Machine-learning estimates, not calculations

theta-alumina, S incorporated on the O sublattice next to S incorporated on the O sublattice (SO–SO) by ML-estimated HSE06 → binding energy for EF at midgap (isolated defects minus complex) 0.12 eV
alpha-quartz silica in #154, Se incorporated on the O sublattice next to B incorporated on the Si sublattice (SeO–BSi) by ML-predicted HSE06 → binding energy for (B_Si-Se_O)⁰ from B_Si⁰ + Se_O⁰ (isolated defects minus complex) 2.38 eV
IGZO in #10, Li incorporated on the Ga sublattice next to Al incorporated on the Ga sublattice (LiGa–AlGa), ordered mixed crystal by ML-predicted HSE06 → binding energy for (Al_Ga-Li_Ga)⁺¹ from Al_Ga⁰ + Li_Ga⁺¹ (isolated defects minus complex) 0.1 eV
beta-gallium oxide in #12, Sc incorporated on the Ga sublattice next to Mo incorporated on the Ga sublattice (ScGa–MoGa) by ML-HSE06 → binding energy for Fermi level at the host's own trapped hole's level (isolated defects minus complex) 0 eV
monoclinic HfO2 in P21/c, Be on Hf's site next to a vacancy of O by estimated HSE06 → binding energy for (Be_Hf-V_O)⁰ from Be_Hf⁻² + V_O⁺² (isolated defects minus complex) 2.28 eV
wurtzite AlN in P63mc, Li on Al's site next to interstitial Fe by ML-HSE06 → binding energy for (Li_Al-Fe_i)⁰ from Li_Al⁻¹ + Fe_i⁺¹ (isolated defects minus complex) 2.81 eV
4H-silicon carbide, Pt incorporated on the C sublattice next to As incorporated on the C sublattice (PtC–AsC) by ML-HSE06 → binding energy for (As_C-Pt_C)⁺¹ from As_C⁺¹ + Pt_C⁰ (isolated defects minus complex) 0.11 eV
fluorite calcium fluoride, Cd incorporated on the Ca sublattice next to C incorporated on the F sublattice (CdCa–CF) by ML-estimated HSE06 → binding energy for (C_F-Cd_Ca)⁻³ from C_F⁻² + Cd_Ca⁻¹ (isolated defects minus complex) 0.49 eV
hexagonal gallium nitride, vanadium interstitial next to C incorporated on the Ga sublattice by surrogate HSE06 → binding energy for (C_Ga-vanadium_i)⁰ from C_Ga⁺¹ + vanadium_i⁰ + e⁻ (isolated defects minus complex) 2.49 eV
HfZrO4 in Pc, As on O's site next to Ge on Zr's site, an ordered alloy by ML-HSE06 → binding energy for (As_O-Ge_Zr)⁺³ from As_O⁺³ + Ge_Zr⁰ (isolated defects minus complex) 1.9 eV
zinc-blende boron nitride, F incorporated on the N sublattice next to F incorporated on the N sublattice (FN–FN) by ML-predicted HSE06 → binding energy for (F_N-F_N)⁺¹ from F_N⁰ + F_N⁺¹ (isolated defects minus complex) 1.52 eV